{"formula": "AuCrO(SeO₃)₂", "sg": "Cmcm, No. 63", "case": "neutral oxygen vacancy, O-rich", "xc": "ML-r2SCAN+rVV10", "change in net magnetisation [Bohr magnetons]": 0.01}
{"formula": "Sr₂AgFeO₃Se", "sg": "P4/nmm, No. 129", "case": "neutral oxygen vacancy, O-rich", "xc": "ML-r2SCAN meta-GGA", "change in net magnetisation [Bohr magnetons]": 0.00}
{"formula": "Bi₂ZrO₅", "sg": "P2₁/c, No. 14", "case": "neutral oxygen vacancy, O-rich", "xc": "ML-r2SCAN+rVV10", "change in net magnetisation [Bohr magnetons]": 0.00}
{"formula": "Cu2Ga", "sg": "I4/mcm", "case": "neutral Ga vacancy, Ga-rich", "xc": "ML-r2SCAN meta-GGA", "change in net magnetisation [Bohr magnetons]": 0.00}
{"formula": "ScIrMg", "sg": "P-62m", "case": "neutral Mg vacancy, Mg-rich", "xc": "ML-r2SCAN meta-GGA", "change in net magnetisation [Bohr magnetons]": 0.00}
{"formula": "Fe3C-type Pt₃Si", "case": "neutral platinum vacancy, Pt-rich", "xc": "ML-r2SCAN meta-GGA", "change in net magnetisation [Bohr magnetons]": 0.00}
{"formula": "Sr₃NiTeO₆", "sg": "R3̄c, No. 167", "case": "neutral oxygen vacancy, O-rich", "xc": "ML-r2SCAN+U", "change in net magnetisation [Bohr magnetons]": 0.01}
{"formula": "Ru₄Si₃", "sg": "Pnma, No. 62", "case": "neutral ruthenium vacancy, Ru-rich", "xc": "ML-r2SCAN meta-GGA", "change in net magnetisation [Bohr magnetons]": 0.00}
{"formula": "Li₄B₃", "sg": "C2/c, No. 15", "case": "neutral boron vacancy, B-rich", "xc": "ML-r2SCAN meta-GGA", "change in net magnetisation [Bohr magnetons]": 0.01}
{"formula": "SrBa2LaPt", "sg": "P4/mmm", "case": "neutral Pt vacancy, Pt-rich", "xc": "ML-r2SCAN meta-GGA", "change in net magnetisation [Bohr magnetons]": 0.01}
{"formula": "Zn₂GeSiAs₄", "sg": "I4̄, No. 82", "case": "neutral zinc vacancy, Zn-rich", "xc": "ML-r2SCAN meta-GGA", "change in net magnetisation [Bohr magnetons]": 0.00}
{"formula": "EuMn₂Sb₂", "sg": "P3̄m1, No. 164", "case": "neutral europium vacancy, Eu-rich", "xc": "ML-r2SCAN+rVV10", "change in net magnetisation [Bohr magnetons]": -1.98}